Within ML-r²SCAN+rVV10 with HSE06 band edges, the chalcopyrite MgGeP2(001)/tetragonal BaTe2(101) heterojunction is found to have a VBO (MgGeP2 − BaTe2) of -0.58 eV.
the tetragonal ZnGeP2(110)/cubic ZnSe(110) heterojunction was studied in ML-r²SCAN+rVV10 with HSE06 band edges, where its VBO (ZnGeP2 − ZnSe) equals 0.62 eV.
Within ML-r²SCAN+rVV10 with HSE06 band edges, the cubic Rb2Se(111)/orthorhombic CaB2O4(101) heterojunction is found to have a VBO (Rb2Se − CaB2O4) of 3.92 eV.
the orthorhombic Tl2BeF4(001)/wurtz-stannite AgCd2GaS4(100) heterojunction was studied in ML-r²SCAN+rVV10 with HSE06 band edges, where its VBO (Tl2BeF4 − AgCd2GaS4) equals -1.37 eV.
Within ML-r²SCAN+rVV10 with HSE06 band edges, R-3m GeSb2Te4(0001) on F-43m CdTe(100) is found to have a VBO (GeSb2Te4 − CdTe) of 0.10 eV.
Within ML-r²SCAN+rVV10 with HSE06 band edges, the rhombohedral Sb2Te3(0001)/monoclinic Ga2Se3(010) heterojunction is found to have a VBO (Sb2Te3 − Ga2Se3) of 0.47 eV.
Pnma Sn2S3(001) on I-4 Cu2ZnSnS4(001) was studied in ML-r²SCAN+rVV10 with HSE06 band edges, where its VBO (Sn2S3 − Cu2ZnSnS4) equals -0.28 eV.
the orthorhombic ZnSiN2(010)/cubic NaF(100) heterojunction, lattice match 2 was studied in ML-r²SCAN+rVV10 with HSE06 band edges, where its VBO (ZnSiN2 − NaF) equals 3.94 eV.
Within ML-r²SCAN+rVV10 with HSE06 band edges, the PbFCl-type CaHBr(001)/cubic InAs(110) heterojunction is found to have a VBO (CaHBr − InAs) of -2.27 eV.
Pnnm RuP2(101) on R-3m CdCN2(11-20) was studied in ML-r²SCAN+rVV10 with HSE06 band edges, where its VBO (RuP2 − CdCN2) equals 1.17 eV.
the pyroxene-type BiGaO3(001)/cubic C(110) heterojunction was studied in ML-r²SCAN+rVV10 with HSE06 band edges, where its VBO (BiGaO3 − C) equals -0.35 eV.
Within ML-r²SCAN+rVV10 with HSE06 band edges, the tetragonal Sr3SiO5(101)/rhombohedral Bi2Te2Se(0001) heterojunction is found to have a VBO (Sr3SiO5 − Bi2Te2Se) of -1.37 eV.
Cmc21 K2Se3(100) on I4/mmm Ca4Bi2O(001) was studied in ML-r²SCAN+rVV10 with HSE06 band edges, where its VBO (K2Se3 − Ca4Bi2O) equals -1.57 eV.
the rock-salt KF(100)/cubic MgSe(100) heterojunction was studied in ML-r²SCAN+rVV10 with HSE06 band edges, where its VBO (KF − MgSe) equals -5.11 eV.
Within ML-r²SCAN+rVV10 with HSE06 band edges, the orthorhombic RbO(011)/hexagonal MoTe2(0001) heterojunction is found to have a VBO (RbO − MoTe2) of 0.17 eV.
Fm-3m PbSe(110) on I41/a SrWO4(001) was studied in ML-r²SCAN+rVV10 with HSE06 band edges, where its VBO (PbSe − SrWO4) equals 3.77 eV.
Within ML-r²SCAN+rVV10 with HSE06 band edges, the orthorhombic P(010)/cubic PbTe(100) heterojunction is found to have a VBO (P − PbTe) of 0.24 eV.
the cubic LiCl(100)/cubic C(110) heterojunction was studied in ML-r²SCAN+rVV10 with HSE06 band edges, where its VBO (LiCl − C) equals -0.93 eV.
Within ML-r²SCAN+rVV10 with HSE06 band edges, P-3m1 SrZn2P2(0001) on Pnma Ca2SiO4(100) is found to have a VBO (SrZn2P2 − Ca2SiO4) of 2.97 eV.
Within ML-r²SCAN+rVV10 with HSE06 band edges, the cubic RbAu(110)/tetragonal BaTiO3(100) heterojunction is found to have a VBO (RbAu − BaTiO3) of 3.03 eV.
Within ML-r²SCAN+rVV10 with HSE06 band edges, P3121 Se(10-10) on Pnma NiI2(101) is found to have a VBO (Se − NiI2) of 0.48 eV.
Within ML-r²SCAN+rVV10 with HSE06 band edges, R-3m RbDyO2(10-14) on Fd-3m Si(100), fit 3 (remark: 4f levels left out) is found to have a VBO (RbDyO2 − Si) of -3.10 eV.
Within ML-r²SCAN+rVV10 with HSE06 band edges, the cubic CdS(110)/tetragonal CuInS2(110) heterojunction, lattice match 2 is found to have a VBO (CdS − CuInS2) of -0.92 eV.
Within ML-r²SCAN+rVV10 with HSE06 band edges, the orthorhombic Zr3N4(101)/rhombohedral NaHF2(01-12) heterojunction is found to have a VBO (Zr3N4 − NaHF2) of 6.05 eV.